# Values estimated by a neural network for possibly hypothetical materials (not simulated directly)

Calculations on barium strontium lanthanum oxide (Ba3SrLa4O10) (P212121, No. 19) with ML-DFT (r2SCAN) yield an effective mass of electrons of 1.29 m₀.
With ML-RPBE, we obtain for the (10-10) surface of Cs3KNa2As2 (P3m1) a *CH adsorption energy ΔE from RPBE of 2.16 eV.
Calculations on Zr3Cu4Si2 deposited on N-terminated diamond(111) with ML-DFT (r2SCAN) yield an interface energy E_int of 4.21 J/m².
Calculations on a (11-23)-oriented surface of actinium aluminum hydride (AcAlH6) (R-3m, No. 166) with ML-r2SCAN+rVV10 yield an ionization energy of 5.53 eV.
Calculations on Ta deposited on 3C-SiC(110) with ML-DFT (r2SCAN) yield an interface energy E_int of 1.51 J/m².
With ML-DFT (r2SCAN), we obtain for glassy Y0.44Al0.36Si0.12La0.08O1.56 (remark: a learned potential made the glass) a ΔE_form of -3.46 eV/atom.
Calculations on rutile PdO2 with ML-r2SCAN+U yield a ΔH_f of -0.48 eV/atom.
Calculations on Sn on In's site in InVO4 (P2/c) (in the growth that favours it most) with ML-r2SCAN with HSE06 band edges (remark: further charges may be stable) yield a defect formation enthalpy with the Fermi energy at midgap of -0.74 eV.
Calculations on a (010)-oriented surface of Sr-Ir-In compound Sr2Ir2In (C2/c, No. 15) with ML-DFT (r2SCAN) yield a surface energy σ of 0.90 J/m².
Calculations on C22H27Br2NSe (C2, No. 5) with ML-r2SCAN+rVV10 yield an effective mass of electrons of 5.5 m₀.
With ML-r2SCAN+rVV10 with HSE06 band edges, we obtain for P42/mnm TiO2(100) on P63/mmc BaNiO3(11-20) a VBO (film − the substrate) of 0.63 eV.
With ML-HSE06+D3, we obtain for Ni6H2O2N4Se9S2 (C2, No. 5) an estimated band gap of 1.72 eV.
With ML-hybrid DFT (HSE06), we obtain for V_Ge in ZrGeO4 (I41/a, No. 88) (remark: further charges may be stable) a (+/0) level relative to the valence band maximum of 1.92 eV.
Calculations on W(100) [Im-3m] on top of CuI(100) [F-43m] with ML-r2SCAN+rVV10 (remark: this method failed a lab check) yield an interfacial work of separation of 2.31 J/m².
With ML-DFT (r2SCAN), we obtain for glassy Al0.72B0.28OxNy (N/(N+O) = 0.31) (remark: a learned potential made the glass) a dielectric constant κ (static) of 7.9.
With ML-DFT (r2SCAN), we obtain for a (0001)-oriented surface of Fe-Nb compound FeNb (P-6m2, No. 187) a surface energy σ of 2.38 J/m².